Approximate values from a learned model for known or invented materials (not simulated directly)

ML-DFT-r2SCAN run on Ag2MnSnSe2S2 (space group C2, no. 5) (remark: without LO-TO splitting) finished: highest-frequency Γ mode without LO–TO splitting = 321 1/cm
ML-DFT-r2SCAN run on SrTcF6 (space group P-1, no. 2) (remark: without LO-TO splitting) finished: highest-frequency Γ mode without LO–TO splitting = 621 1/cm
ML-DFT-r2SCAN run on Ra2BaNb2O8 (space group C2/c, no. 15) (remark: without LO-TO splitting) finished: highest-frequency Γ mode without LO–TO splitting = 832 1/cm
ML-DFT-r2SCAN run on SrLaGe2 (space group I-4) (remark: without LO-TO splitting) finished: highest-frequency Γ mode without LO–TO splitting = 196 1/cm
ML-DFT-r2SCAN run on Cs2Zn(H2P2O7)2·2H2O (space group P-1, no. 2) (remark: without LO-TO splitting) finished: highest-frequency Γ mode without LO–TO splitting = 3414 1/cm
ML-DFT-r2SCAN run on Na2Ag14BiB15O32 (space group P63, no. 173) (remark: without LO-TO splitting) finished: highest-frequency Γ mode without LO–TO splitting = 1410 1/cm
ML-DFT-r2SCAN run on KNd2MoO6 (space group P21/c) (remark: without LO-TO splitting) finished: highest-frequency Γ mode without LO–TO splitting = 728 1/cm
ML-r2SCANh run on LaRhSe3 (space group Pnma, no. 62) (remark: without LO-TO splitting) finished: highest-frequency Γ mode without LO–TO splitting = 251 1/cm
ML-DFT-r2SCAN run on GaAsSeS3 (space group C2, no. 5) (remark: without LO-TO splitting) finished: highest-frequency Γ mode without LO–TO splitting = 397 1/cm
ML-r2SCAN+U run on In2HfO5 (space group P-1, no. 2) (remark: without LO-TO splitting) finished: highest-frequency Γ mode without LO–TO splitting = 745 1/cm
ML-r2SCANh run on La2Tm6Ti3Ni4O23 (space group P-1) (remark: without LO-TO splitting) finished: highest-frequency Γ mode without LO–TO splitting = 723 1/cm
ML-DFT-r2SCAN run on UAs2 (space group Imma, no. 74) (remark: without LO-TO splitting) finished: highest-frequency Γ mode without LO–TO splitting = 209 1/cm
ML-DFT-r2SCAN run on Na4ErMgAg2 (space group C2/m, no. 12) (remark: without LO-TO splitting) finished: highest-frequency Γ mode without LO–TO splitting = 211 1/cm
ML-DFT-r2SCAN run on Sr3LaAlO6 (space group R-3c, no. 167) (remark: without LO-TO splitting) finished: highest-frequency Γ mode without LO–TO splitting = 622 1/cm
ML-DFT-r2SCAN run on Pr2(C2O4)(HPO3)2·4H2O (space group P-1, no. 2) (remark: without LO-TO splitting) finished: highest-frequency Γ mode without LO–TO splitting = 3665 1/cm
ML-r2SCANh run on Sr2Ge(CN2)4 (space group I-42m, no. 121) (remark: without LO-TO splitting) finished: highest-frequency Γ mode without LO–TO splitting = 2256 1/cm
ML-DFT-HSE06 run on La8GaB7O24 (space group R-3, no. 148) (remark: without LO-TO splitting) finished: highest-frequency Γ mode without LO–TO splitting = 1283 1/cm
ML-DFT-r2SCAN run on Th4CoC3 (space group P63/mmc) (remark: without LO-TO splitting) finished: highest-frequency Γ mode without LO–TO splitting = 464 1/cm
ML-DFT-r2SCAN run on Y2CuTiS5 (space group I-4m2, no. 119) (remark: without LO-TO splitting) finished: highest-frequency Γ mode without LO–TO splitting = 367 1/cm
ML-DFT-r2SCAN run on CdFeSe2 (space group P6/mmm) (remark: without LO-TO splitting) finished: highest-frequency Γ mode without LO–TO splitting = 214 1/cm
ML-DFT-r2SCAN run on Rb2Ti2O5 (space group P4/nmm) (remark: without LO-TO splitting) finished: highest-frequency Γ mode without LO–TO splitting = 893 1/cm
ML-r2SCAN0 run on Sr2Sc2(La2O5)(LaO3)2 (space group P-1) (remark: without LO-TO splitting) finished: highest-frequency Γ mode without LO–TO splitting = 659 1/cm
ML-DFT-r2SCAN run on Ti3Te3Ru2Rh (space group Immm, no. 71) (remark: without LO-TO splitting) finished: highest-frequency Γ mode without LO–TO splitting = 259 1/cm
ML-r2SCAN+U run on Sr3Ca3Cu3I2Cl4O6 (space group C2/m, no. 12) (remark: without LO-TO splitting) finished: highest-frequency Γ mode without LO–TO splitting = 622 1/cm